Estimated by a model fitted to DFT

estimated HSE06 predicts that Sc on Al's site next to Sn on Al's site in wurtzite AlN (P63mc) has a pair binding energy (Fermi level at the valence band maximum, isolated defects minus complex) of -0.02 eV.

ML-predicted HSE06 gives the (Hᵢ–Zr_Hf) defect complex in monoclinic hafnium dioxide a pair binding energy ((Zr_Hf–Hᵢ)[1+] from Zr_Hf[0] + Hᵢ[1+], isolated defects minus complex) of 0.01 eV.

surrogate HSE06 predicts that the (V_Ga–Mo_Ga) defect complex in monoclinic gallia (remark: shallow levels aren't counted) has a transition level ε(0/1+) measured from the VBM of 1.22 eV.

ML-estimated HSE06 predicts that Sn migration by the interstitial mechanism in Si3N4 (P63/m) (β-phase, charge +1) has a migration barrier of 0.16 eV.

ML-predicted HSE06 gives the (P_O–F_O) defect complex in anatase titania (I4₁/amd, No. 141) a pair binding energy ((F_O–P_O)[6+] from F_O[1+] + P_O[5+], isolated defects minus complex) of -0.17 eV.

ML-predicted r2SCAN gives the copper–vacancy pair moving on the aluminum sublattice in aluminium oxide (C2/m, No. 12) (θ-phase, q=-4) a migration barrier of 2.39 eV.

ML-estimated HSE06 gives a complex of an interstitial vanadium atom and a scandium atom occupying an indium lattice site in indium(III) phosphide (remark: shallow levels aren't counted) a transition level ε(0/1+) measured down from the CBM of 0.07 eV.

estimated r2SCAN predicts that the zirconium–vacancy pair moving on the gallium sublattice in gallium antimonide (q=+4) has a migration barrier of 1.92 eV.